Rough figures, taken from calculations and perturbed at random.

The entry for a Pt–As defect pair (Pt_Si–As_Si) in Si records the approximate HSE06 hybrid DFT binding energy (E_F at midgap, positive if bound) as 0.5 eV.
With exchange and correlation described by approximate r2SCAN with HSE06 band edges, the φ_Bp for a NbAl3/c-BN(001) Schottky contact (remark: this method failed its lab check) is 3.17 eV.
Result for As for Ge in the film (site 6, with 7 Ti, 1 Ge and 1 Si as neighbours) at a contact of amorphous Ti0.50(Si,Ge)0.50 on Si0.5Ge0.5, sample 4, approximate r2SCAN (VASP, unrelaxed, k points: 2) level, electron SBH shift: about -0.10 eV.
Going by approximate HSE06 hybrid DFT, the (2−/3−) triple acceptor level below the conduction band for a vacancy–C defect pair (v_N–C_N) in sinoite (Si2N2O) (remark: C_N–v_N can rearrange into a lower defect; at or just beyond a band edge in HSE06) should be -0.50 eV.
Going by approximate HSE06 hybrid DFT, the (−/3−) transition level above the valence band for a Ge–Al defect pair (Ge_La–Al_La) in hexagonal La2O3 (P-3m1, No. 164) should be 4.75 eV.
For S substituting for Si in atomic layer 1 (site 1, coordinated by 3 Ti, 2 Ge and 1 Si) in sample 6 of an amorphous Ti0.50(Si,Ge)0.50 contact on Si0.5Ge0.5, approximate r2SCAN (VASP, relaxed) gives the ΔE_seg (bulk reference) as -3.0 eV.
The value we adopt for the approximate LDA (Quantum ESPRESSO, on a learned potential's structure) segregation energy per point defect of the iridium Σ11(113) boundary hosting carbon in interstitial void no. 1 is about -0.20 eV.
Within the approximate r2SCAN meta-GGA approximation, the dopant energy on the As sublattice deep inside Al0.25Ga0.75As, relative to the primary interface site for S in place of As at the interface of Al0.25Ga0.75As on GaAs(001) (1.56×10¹⁴ per cm²) takes the value 0.0 eV.
With approximate r2SCAN meta-GGA, the (0/4−) transition level above the valence band for a P–F defect pair (P_Si–F_O) in hafnon (HfSiO4) is about 5.50 eV.
Here the conduction band discontinuity ΔE_c (positive if higher in In0.1875Al0.4375Ga0.375N) for In0.0625Al0.0625Ga0.875N/In0.1875Al0.4375Ga0.375N on Mg0.0625Zn0.9375O(0001) is given by approximate HSE06 with spin–orbit coupling as about 0.21 eV.
